Estimates for ideal, clean interfaces

Fm-3m lanthanum(100)/Pm-3m TiRe(100) interface
functional: ML-r2SCAN+rVV10
work of separation (WoS): 3.7 J/m2

R-3m RbLuO2(0001)/P42/mnm zinc fluoride (101) interface
functional: ML-r2SCAN+rVV10
work of separation (WoS): 0.4 J/m2

R-3m RbLaO2(0001) on R3m MoS2(0001)
functional: ML-r2SCAN+rVV10
work of separation (WoS): 0.3 J/m2

P63/mcm Nb5N6(10-10)/P-6m2 molybdenum phosphide (10-10) interface
functional: ML-r2SCAN+rVV10
work of separation (WoS): 3.1 J/m2